Learned estimates of DFT results for known or invented materials

ML-r²SCAN + SOC predicts that monoclinic SrIn2O4 in P2_1, monoclinic has a CB spin splitting of 0.0 meV.
ML-r²SCAN + SOC predicts that rhombohedral Y4Tm2H8Se2S3 in R3, rhombohedral has a CB spin splitting of 1.6 meV.
ML-r²SCAN + SOC gives monoclinic GaBi3Se4Br3Cl in P2_1/c, monoclinic a CB spin splitting of 0.0 meV.
ML-r²SCAN + SOC predicts that orthorhombic K7TaAs4 in Pmn2_1, orthorhombic has a CB spin splitting of 1.3 meV.
ML-r²SCAN + SOC gives tetragonal CaIn2Te4 in I422, tetragonal a CB spin splitting of 0.0 meV.
ML-r²SCAN + SOC predicts that monoclinic NaPu4Tl7Cl32 in P2_1/c, monoclinic has a CB spin splitting of 0.0 meV.
ML-r²SCAN + SOC predicts that tetragonal K2SrV4O12 in P4/nbm, tetragonal has a CB spin splitting of 0.0 meV.
ML-r²SCAN + SOC gives rhombohedral TlBaSBr in R3m, rhombohedral a CB spin splitting of 40.3 meV.
ML-r²SCAN + SOC gives monoclinic Cs3Ra2PaO6 in C2/m, monoclinic a CB spin splitting of 0.0 meV.
ML-r²SCAN + SOC gives cubic PtSSe in P2_13, cubic a CB spin splitting of 26.8 meV.
ML-r²SCAN + SOC predicts that orthorhombic SiTeS4 in C222_1, orthorhombic has a CB spin splitting of 72.5 meV.
ML-r²SCAN + SOC predicts that CaSe2O5 in C2/c has a CB spin splitting of 0.0 meV.